Estimated by a model fitted to DFT

Crystal & Functional & Remark & Work of separation [J/m²] \\
\hline
P6/mmm YCu5(0001) on Pnma MoGe2(100) & ML-predicted r2SCAN+rVV10 & - & 3.15 \\
I$\bar{4}$3m Li$_{3}$NbO$_{4}$(110) with a P6$_{3}$/mmc PdTe(10$\bar{1}$0) overlayer & ML-predicted r2SCAN+rVV10 & this method failed a lab check: work of separation & 0.34 \\
P6$_{3}$mc MoN(10$\bar{1}$1) with a Pmmn Cu$_{3}$Al(021) overlayer & ML-predicted r2SCAN+rVV10 & - & 2.99 \\
Fm$\bar{3}$m Co(100) with a P4$_{1}$2$_{1}$2 Ti$_{5}$Si$_{4}$(001) overlayer & ML-predicted r2SCAN+rVV10 & - & 4.6 \\
PbF$_{2}$(111)/Na(110) interface & ML-predicted r2SCAN+rVV10 & this method failed a lab check: a work of adhesion's change between two substrates & 0.92 \\
P6$_{3}$/mmc Sc$_{2}$O$_{2}$S(0001) with a P2$_{1}$3 CoSi(111) overlayer & ML-predicted r2SCAN+rVV10 & this method failed a lab check: work of separation & 2.01 \\
C2/m Al$_{2}$O$_{3}$(100) with a Fm$\bar{3}$m Pb(100) overlayer & ML-predicted r2SCAN+rVV10 & this method failed a lab check: work of separation & 0.37 \\
P-3m1 ZrTe2(0001) on Fd-3m ScNi2(111) & ML-predicted r2SCAN+rVV10 & - & 1.59 \\
I4/mcm Ta$_{2}$B(101) with a R$\bar{3}$m Bi$_{3}$Se$_{4}$(0001) overlayer & ML-predicted r2SCAN+rVV10 & - & 2.97 \\
P2$_{1}$3 PdGa(100) with a Pnma TiSi(110) overlayer & ML-predicted r2SCAN+rVV10 & - & 2.39 \\
C2/m CuAl(10$\bar{1}$) with a P4/mmm CuAu(110) overlayer & ML-predicted r2SCAN+rVV10 & - & 2.9 \\
P31c Ge$_{3}$N$_{4}$(10$\bar{1}$0) with a Pnnm PtGe$_{2}$(110) overlayer & ML-predicted r2SCAN+rVV10 & this method failed a lab check: work of separation & 2.98 \\
P$\bar{6}$m2 TaN(10$\bar{1}$0) with a Fm$\bar{3}$m Ca(111) overlayer & ML-predicted r2SCAN+rVV10 & - & 2.19 \\
I$\bar{4}$ Cu$_{2}$ZnSnS$_{4}$(100) with a Cmcm NaAlF$_{4}$(010) overlayer & ML-predicted r2SCAN+rVV10 & - & 0.18 \\
R$\bar{3}$m RbLaO$_{2}$(10$\bar{1}$4) with a Pbca ZnAs(010) overlayer & ML-predicted r2SCAN+rVV10 & - & 0.75 \\
orthorhombic Ni₂Ge(100) on top of orthorhombic Ag₂BaSnSe₄(001) & ML-predicted r2SCAN+rVV10 & this method failed a lab check: work of separation & 1.1 \\
P$\bar{3}$m1 Cs$_{2}$PtC$_{2}$(10$\bar{1}$0) with a P6$_{3}$/mmc Hf(0001) overlayer & ML-predicted r2SCAN+rVV10 & this method failed a lab check: work of separation & 0.6 \\
I4/mmm Ca$_{4}$P$_{2}$O(110) with a Fm$\bar{3}$m TiC(100) overlayer & ML-predicted r2SCAN+rVV10 & this method failed a lab check: work of separation & 0.59 \\
P6/mmm ThIr$_{5}$(0001) with a P6$_{3}$/mmc Tl(0001) overlayer & ML-predicted r2SCAN+rVV10 & - & 2.63 \\
rutile-type TiO$_{2}$(101)/CuZn(110) interface & ML-predicted r2SCAN+rVV10 & this method failed a lab check: a work of adhesion's change between two substrates & 0.94 \\
P$\bar{3}$m1 Ni$_{2}$In$_{3}$(10$\bar{1}$0) with a P6$_{3}$/m Nb$_{3}$Se$_{4}$(10$\bar{1}$0) overlayer & ML-predicted r2SCAN+rVV10 & - & 1.48 \\
R$\bar{3}$m PtCoO$_{2}$(0001) with a P$\bar{3}$m1 Sc$_{2}$C(0001) overlayer & ML-predicted r2SCAN+rVV10 & - & 6.5 \\
R$\bar{3}$m Bi$_{2}$Te$_{2}$Se(0001) with an I$\bar{4}$2d CuInTe$_{2}$(110) overlayer & ML-predicted r2SCAN+rVV10 & - & 0.18 \\
Fm$\bar{3}$m ScS(100) with a Pnma Ru$_{2}$Si(010) overlayer & ML-predicted r2SCAN+rVV10 & - & 2.46 \\